Estimates for ideal, clean interfaces

compound & method & remark & work of separation [J/m²] \\
\hline
orthorhombic TiSi(110) on orthorhombic Ca$_2$Ge(001) & estimated r2SCAN+rVV10 & this method failed a lab check: work of separation & 1.86 \\
R3m RbIO3(11-20) on I-42d CuAlS2(110) & estimated r2SCAN+rVV10 & - & 0.86 \\
Pt(001) on top of TaN(110) (rock salt structure) & estimated r2SCAN+rVV10 & this method has passed no lab check, and failed one on pairs that react & 4.5 \\
Pm-3m ScRh3(110) on Pa-3 MgSe2(100) & estimated r2SCAN+rVV10 & this method failed a lab check: work of separation & 2.52 \\
tetragonal K$_2$PdCl$_4$(001) on ε-ZnO$_2$H$_2$(001) & estimated r2SCAN+rVV10 & - & 0.47 \\
cubic NbC(100) on tetragonal KrF$_2$(112) & estimated r2SCAN+rVV10 & this method failed a lab check: work of separation & 2.79 \\
CuPd(110) on top of LiGaO$_2$(010) (β-NaFeO2 type) & estimated r2SCAN+rVV10 & this method failed a lab check: a work of adhesion's change between two substrates & 1.44 \\
orthorhombic ZrSi(010) on bcc K(100) & estimated r2SCAN+rVV10 & - & 0.99 \\
body-centered tetragonal In(001) on cubic ZrO$_2$(110) & estimated r2SCAN+rVV10 & this method failed a lab check: work of separation & 0.78 \\
I4/mmm BaO2(001) on I4/mcm KN3(001) & estimated r2SCAN+rVV10 & - & 0.37 \\
MAX-phase Ti$_2$AlN(0001) on A15 Nb$_3$Te(110) & estimated r2SCAN+rVV10 & - & 4.15 \\
monoclinic Pt$_6$Si$_5$(001) on post-perovskite CaPtO$_3$(001) & estimated r2SCAN+rVV10 & this method failed a lab check: work of separation & 2.43 \\
rhombohedral LiPb(11$\bar{2}$0) on trigonal La$_2$O$_2$Se(0001) & estimated r2SCAN+rVV10 & this method failed a lab check: work of separation & 0.79 \\
hexagonal Zr$_5$Al$_3$C(0001) on rhombohedral Ge$_4$As$_2$Te$_7$(0001) & estimated r2SCAN+rVV10 & this method failed a lab check: work of separation & 2.44 \\
Pnma PdSi(011) on P6/mmm YGa2(10-11) & estimated r2SCAN+rVV10 & - & 2.11 \\
B2 PrMg(100) on trigonal MgO$_2$H$_2$(0001) & estimated r2SCAN+rVV10 & this method failed a lab check: work of separation & 0.72 \\
Pm-3n Nb3Te(110) on F-43m CdS(110) & estimated r2SCAN+rVV10 & this method failed a lab check: work of separation & 2.42 \\
Cmce LaOS(110) on P63/mmc LiO(10-10) & estimated r2SCAN+rVV10 & - & 1 \\
fcc Au(100) on L12 NbIr$_3$(110) & estimated r2SCAN+rVV10 & - & 3.73 \\
cubic PrB$_6$(111) on fcc Au(100) & estimated r2SCAN+rVV10 & - & 1.86 \\
Fdd2 Ba3P4(100) on P4mm PbTiO3(100) & estimated r2SCAN+rVV10 & - & 0.89 \\
I4/mmm TiGa3(112) on P63/mmc BN(0001) & estimated r2SCAN+rVV10 & this method failed a lab check: work of separation & 0.29 \\
fcc Au(100) on tetragonal Ba$_2$CaWO$_6$(001) & estimated r2SCAN+rVV10 & this method failed a lab check: work of separation & 1.01 \\
cubic TiN(100) on rhombohedral Ba$_2$PCl(10$\bar{1}$4) & estimated r2SCAN+rVV10 & this method failed a lab check: work of separation & 0.68 \\
tetragonal CoPt(001) on tetragonal CoSn$_2$(110) & estimated r2SCAN+rVV10 & - & 3.18 \\
cubic ScPd$_3$(100) on tetragonal Ba$_2$OTe(001) & estimated r2SCAN+rVV10 & this method failed a lab check: work of separation & 1.08 \\
P63/mmc RhTe(10-10) on Pm-3m SmRh(110) & estimated r2SCAN+rVV10 & - & 1.97 \\
rhombohedral Sr$_2$NBr(0001) on tetragonal PbTiO$_3$(100) & estimated r2SCAN+rVV10 & - & 0.34 \\
defect chalcopyrite ZnIn$_2$Se$_4$(100) on cubic LaN(100) & estimated r2SCAN+rVV10 & - & 0.52 \\
cubic V$_3$Sn(110) on body-centered tetragonal In(110) & estimated r2SCAN+rVV10 & - & 3.07 \\
Sc(0001) on top of Nb$_2$C(0001) (anti-CdI2 type) & estimated r2SCAN+rVV10 & this method has passed no lab check, and failed one on pairs that react & 3.93 \\
tetragonal Ta$_2$Si(101) on SiO$_2$(001) (P4$_1$2$_1$2) & estimated r2SCAN+rVV10 & this method failed a lab check: work of separation & 2.46 \\